crystal & functional & remark & n-type barrier height [eV] \\
\hline
Fm-3m Ir(111) on P-31m SrSb2O6(11-20) & ML-r2SCAN+rVV10 with HSE06 band edges & this method failed a lab check & 1.6 \\